# Output of a DFT surrogate for known or invented materials (not first-principles results)

| formula | space group | system | method | remark | result |
|---|---|---|---|---|---|
| InGaP (6.25% In)/In₀.₃₁₂₅Ga₀.₆₈₇₅As₀.₉₃₇₅P₀.₀₆₂₅ heterojunction, coherently strained to (001)-oriented GaAs | - | - | ML-HSE06 with spin–orbit coupling | this method failed a lab check | ΔEc (In₀.₃₁₂₅Ga₀.₆₈₇₅As₀.₉₃₇₅P₀.₀₆₂₅ relative to In₀.₀₆₂₅Ga₀.₉₃₇₅P) -0.33 eV |
| tetragonal HfO₂ (001) with a La₂Hf₂O₇ (110) overlayer | - | - | ML-r2SCAN+rVV10 with HSE06 band edges | - | ΔEv (La₂Hf₂O₇ relative to HfO₂) 0.81 eV |
| Ti3Zr5N8 | R-3m | - | ML-r²SCAN | - | modulus of elasticity in shear 167 GPa |
| β-Al₁.₂₅In₀.₂₅Ga₀.₅O₃/β-AlIn₀.₅Ga₀.₅O₃ heterojunction, coherently strained to (010)-oriented β-Al₀.₅In₀.₅GaO₃ | - | - | an ML model of a dielectric-dependent hybrid with spin–orbit coupling | this method failed a lab check | ΔEc (β-AlIn₀.₅Ga₀.₅O₃ relative to β-Al₁.₂₅In₀.₂₅Ga₀.₅O₃) -0.60 eV |
| amorphous Se-Ge-Ga (37 at.% Ge and 25 at.% Ga, balance Se) | - | - | ML-r2SCAN+rVV10 | a learned potential made the glass | ρ 4.99 g cm⁻³ |
| Na₆Be₃In₄Ga₂O₁₅ | No. 4 | - | ML-r²SCAN | - | incompressibility 104 GPa |
| Ru₂S₃ | No. 60 | (100) facet, from the bulk band edges | ML-HSE | - | ionization potential (IP) 5.51 eV |
| terbium disilicate (Tb₂Si₂O₇) | No. 227 | - | ML-HSE | - | ion-clamped dielectric constant 3.73 |
| Cs6PdGe4Cl24 | C2/m | - | ML-r²SCAN | - | estimated Eg 1.81 eV |
| ZnCd₂Se₃ | No. 44 | (112) facet | an ML model of the study of adsorption in HSE06+D4 (starting from r2SCAN's structures) | - | OH adsorption energy (HSE06+D4) 1.44 eV |
| Mg₂TaB₄ | No. 166 | pair of Mg_B and B_Mg antisite defects, charge: 0 | ML-r²SCAN | - | ΔE for site exchange of a nearby atom pair 4.04 eV |
| CrPt on amorphous HfO₂ | - | - | ML-r²SCAN | a learned potential made the glass | unrelaxed work of separation 2.63 J m-2 |
| Mn₁₁Ge₈ | No. 62 | (010) facet | an ML model of the study of adsorption in HSE06 (starting from r2SCAN's structures) | - | OH adsorption energy (HSE06) -0.84 eV |
| BaSrPt | No. 216 | (100) facet | ML-r2SCAN+rVV10 | - | workfunction 2.54 eV |
| RaZnCl₄ | No. 60 | (101) facet | ML-r2SCAN+rVV10 | - | ionization potential (IP) 7.49 eV |
| Zn₂Sn₂AsP₃ | No. 5 | phosphorus vacancy | ML-HSE | further charges may be stable | ε(0/-) − Ev 0.87 eV |
| β-Al1.25Ga0.75O3/β-Al0.75In0.25GaO3 on β-Ga2O3(001) | - | - | an ML model of a dielectric-dependent hybrid with spin–orbit coupling | this method failed a lab check | ΔEc (β-Al₀.₇₅In₀.₂₅GaO₃ relative to β-Al₁.₂₅Ga₀.₇₅O₃) -0.66 eV |
| HfGaMg | P4/nmm | - | ML-r²SCAN | - | modulus of elasticity in shear 51 GPa |
| CrInF6 | R-3 | - | ML-r2SCAN+U | - | modulus of elasticity in shear 33.4 GPa |
| InGa₇As₈ | No. 216 | interstitial indium diffusion, ion charge: 3, path: the easiest | ML-r2SCAN+rVV10 on a learned potential's paths | - | E_mig 0.79 eV |
| Pm-3m NdHg(110) on Pca21 Bi2MoO6(120) | - | - | ML-r2SCAN+rVV10 | this method failed a lab check | work of separation per unit area 2.32 J m-2 |
| CoNi on amorphous ZrO₂, with 4.5 interfacial O atoms per nm² | - | - | ML-r²SCAN | a learned potential made the glass; this method failed a lab check | metal gate effective work function 4.98 eV |
| amorphous Ti-doped ZrO₂ (24 cation % Ti) | - | - | ML-r²SCAN | a learned potential made the glass | εs 25.1 |
| Tl₃Sb₃O₁₁ | No. 148 | arsenic atom occupying an antimony lattice site | an ML model of the study of a defect (r2SCAN, against HSE06's band edges) | further charges may be stable | defect formation enthalpy at mid-gap EF under the growth conditions most favourable to the defect 0.80 eV |
| GeAsSe (001) contacted by Ru₂Si (001) | - | - | ML-r2SCAN+rVV10 with HSE06 band edges | this method failed a lab check | Ec − EF at the interface 1.14 eV |
| amorphous lanthanum niobium silicon oxide (Nb/(La+Nb+Si) = 0.38, Si/(La+Nb+Si) = 0.06) | - | - | ML-r2SCAN+rVV10 | a learned potential made the glass | ρ 5.55 g cm⁻³ |
| CaCN2 | Pnma | (211) surface, from the bulk band edges | ML-HSE | - | ionization potential (IP) 5.78 eV |
| K₂Ac₂Hf₃O₁₀ | No. 139 | (107) facet | ML-r2SCAN+rVV10 | - | E_surf 1.33 J m-2 |
| HfSnO4 | I-4m2 | - | ML-HSE | - | estimated Eg 4.87 eV |
| C₈H₈BrNO | No. 2 | carbon diffusion via vacancies, ion charge: 2, path: the easiest | ML-HSE06 on a learned potential's paths | - | E_mig 0.94 eV |
| rhodium (Rh) | No. 225 | Pt as a dilute alloying solute | ML-r²SCAN | - | dissolution energy from the elemental solute -0.08 eV |
| PdBi₂/3C-SiC (001) | - | - | ML-r²SCAN | - | γ_int 1.47 J m-2 |